Neural-network predictions for real and hypothetical materials (not first-principles results).

## amorphous Er0.9La0.1O0.91N0.39 on GaN
ML-r²SCAN with hybrid band edges results
remark: a learned potential made the glass; this method failed a lab check; 4f levels left out
conduction-band edge of Er$_{0.9}$La$_{0.1}$O$_{0.91}$N$_{0.39}$ above that of GaN: 0.8 eV

## InGaAs$_{2}$ with an a-SmO$_{0.91}$N$_{0.39}$ overlayer
ML-r²SCAN with hybrid band edges results
remark: a learned potential made the glass; this method failed a lab check; 4f levels left out
conduction-band edge of Sm$_{1}$O$_{0.91}$N$_{0.39}$ above that of InGaAs$_{2}$: 1.7 eV

## 4H-SiC with an a-Zr$_{0.6}$Sc$_{0.4}$O$_{1.8}$ overlayer
ML-r²SCAN with hybrid band edges results
remark: a learned potential made the glass; this method failed a lab check
conduction-band edge of Zr$_{0.6}$Sc$_{0.4}$O$_{1.8}$ above that of 4H-SiC: 0.4 eV

## SiGe$_{3}$ with an a-Ga$_{0.9}$Al$_{0.1}$O$_{1.5}$ overlayer
ML-r²SCAN with hybrid band edges results
remark: a learned potential made the glass; this method failed a lab check
conduction-band edge of Ga$_{0.9}$Al$_{0.1}$O$_{1.5}$ above that of SiGe$_{3}$: 0.1 eV